formula, theory, remark, result
"Al0.9375Ga0.0625As/germanium heterostructure, (001) orientation, at the in-plane lattice constant of InP", ML-HSE06 + SOC, this method failed a lab check, valence-band edge of Al0.9375Ga0.0625As above that of Ge -1.1 eV
"aluminum arsenide/GaAs0.1875P0.8125 heterostructure, (110) orientation, at the in-plane lattice constant of GaAs", ML-HSE06 + SOC, this method failed a lab check, valence-band edge of AlAs above that of GaAs0.1875P0.8125 -0.3 eV
"In0.5Ga0.5P/In0.9375Ga0.0625As0.1875P0.8125 heterostructure, (001) orientation, at the in-plane lattice constant of In0.25Ga0.75As", ML-HSE06 + SOC, this method failed a lab check, valence-band edge of In0.5Ga0.5P above that of In0.9375Ga0.0625As0.1875P0.8125 -0.1 eV
Cd0.625Mg0.375S0.1875Se0.8125/In0.8125Al0.1875As0.75P0.25 on GaSb(110), ML-HSE06 + SOC, this method failed a lab check, valence-band edge of Cd0.625Mg0.375S0.1875Se0.8125 above that of In0.8125Al0.1875As0.75P0.25 -1.1 eV
"In0.0625Al0.6875Ga0.25N/In0.375Ga0.625N heterostructure, (0001) orientation, at the in-plane lattice constant of GaN", ML-HSE06 + SOC, this method failed a lab check, valence-band edge of In0.0625Al0.6875Ga0.25N above that of In0.375Ga0.625N -0.8 eV
"AlAs0.75P0.25/Al0.1875Ga0.8125As heterostructure, (110) orientation, at the in-plane lattice constant of GaAs", ML-HSE06 + SOC, this method failed a lab check, valence-band edge of AlAs0.75P0.25 above that of Al0.1875Ga0.8125As -0.6 eV
"Cd0.3125Mg0.6875S0.625Te0.375/In0.5Ga0.5As heterostructure, (001) orientation, at the in-plane lattice constant of InP", ML-HSE06 + SOC, this method failed a lab check, valence-band edge of Cd0.3125Mg0.6875S0.625Te0.375 above that of In0.5Ga0.5As -0.7 eV
"Zn0.0625Cd0.3125Mg0.625S/GaAs0.8125Sb0.1875 heterostructure, (001) orientation, at the in-plane lattice constant of ZnSe", ML-HSE06 + SOC, this method failed a lab check, valence-band edge of Zn0.0625Cd0.3125Mg0.625S above that of GaAs0.8125Sb0.1875 -2.3 eV
"Ge0.875Sn0.125/Si0.59375Ge0.40625 heterostructure, (001) orientation, at the in-plane lattice constant of Si", ML-HSE06 + SOC, this method failed a lab check, valence-band edge of Ge0.875Sn0.125 above that of Si0.59375Ge0.40625 0.9 eV
In0.125Ga0.875As0.25Sb0.75/InAs on In0.25Ga0.75As(001), ML-HSE06 + SOC, this method failed a lab check, valence-band edge of In0.125Ga0.875As0.25Sb0.75 above that of InAs 0.6 eV
AlP/GaAs0.9375P0.0625 on GaAs0.8125P0.1875(001), ML-HSE06 + SOC, this method failed a lab check, valence-band edge of AlP above that of GaAs0.9375P0.0625 -1.0 eV
"In0.25Ga0.75As0.125Sb0.875/InAs0.8125P0.1875 heterostructure, (001) orientation, at the in-plane lattice constant of InP", ML-HSE06 + SOC, this method failed a lab check, valence-band edge of In0.25Ga0.75As0.125Sb0.875 above that of InAs0.8125P0.1875 0.8 eV
"In0.3125Ga0.6875As0.75Sb0.25/Al0.5Ga0.5As0.75Sb0.25 heterostructure, (001) orientation, at the in-plane lattice constant of GaAs0.375Sb0.625", ML-HSE06 + SOC, this method failed a lab check, valence-band edge of In0.3125Ga0.6875As0.75Sb0.25 above that of Al0.5Ga0.5As0.75Sb0.25 0.2 eV
"gallium arsenide/In0.375Al0.625P heterostructure, (001) orientation, at the in-plane lattice constant of Si", ML-HSE06 + SOC, this method failed a lab check, valence-band edge of GaAs above that of In0.375Al0.625P 0.9 eV
GaAs0.5625Sb0.4375/Al0.6875Ga0.3125As on AlAs0.875Sb0.125(001), ML-HSE06 + SOC, this method failed a lab check, valence-band edge of GaAs0.5625Sb0.4375 above that of Al0.6875Ga0.3125As 0.9 eV
Ge0.96875Sn0.03125/ZnS0.375Se0.3125Te0.3125 on Si0.40625Ge0.59375(001), ML-HSE06 + SOC, this method failed a lab check, valence-band edge of Ge0.96875Sn0.03125 above that of ZnS0.375Se0.3125Te0.3125 1.2 eV
"zinc telluride/GaAs0.0625Sb0.9375 heterostructure, (001) orientation, at the in-plane lattice constant of Al0.5625Ga0.4375Sb", ML-HSE06 + SOC, this method failed a lab check, valence-band edge of ZnTe above that of GaAs0.0625Sb0.9375 -0.7 eV
"Hg0.375Zn0.625S/Al0.6875In0.3125As heterostructure, (001) orientation, at the in-plane lattice constant of InP", ML-HSE06 + SOC, this method failed a lab check, valence-band edge of Hg0.375Zn0.625S above that of Al0.6875In0.3125As -0.6 eV
"In0.0625Al0.9375As/aluminum arsenide heterostructure, (001) orientation, at the in-plane lattice constant of GaAs0.1875P0.8125", ML-HSE06 + SOC, this method failed a lab check, valence-band edge of In0.0625Al0.9375As above that of AlAs 0.1 eV
"Zn0.625Cd0.375S0.5Se0.5/In0.375Ga0.625P heterostructure, (110) orientation, at the in-plane lattice constant of GaAs", ML-HSE06 + SOC, this method failed a lab check, valence-band edge of Zn0.625Cd0.375S0.5Se0.5 above that of In0.375Ga0.625P -0.7 eV
"gallium antimonide/Zn0.125Cd0.5625Mg0.3125Se heterostructure, (001) orientation, at the in-plane lattice constant of CdSe0.5Te0.5", ML-HSE06 + SOC, this method failed a lab check, valence-band edge of GaSb above that of Zn0.125Cd0.5625Mg0.3125Se 1.6 eV
AlAs0.9375P0.0625/Zn0.6875Mg0.3125Se on GaAs(001), ML-HSE06 + SOC, this method failed a lab check, valence-band edge of AlAs0.9375P0.0625 above that of Zn0.6875Mg0.3125Se 0.7 eV
GaP0.9375Sb0.0625/AlAs0.875P0.125 on Al0.75Ga0.25As(001), ML-HSE06 + SOC, this method failed a lab check, valence-band edge of GaP0.9375Sb0.0625 above that of AlAs0.875P0.125 0.5 eV
"Al0.125Ga0.875As0.4375Sb0.5625/Si0.71875Ge0.25Sn0.03125 heterostructure, (110) orientation, at the in-plane lattice constant of GaAs", ML-HSE06 + SOC, this method failed a lab check, valence-band edge of Al0.125Ga0.875As0.4375Sb0.5625 above that of Si0.71875Ge0.25Sn0.03125 0.5 eV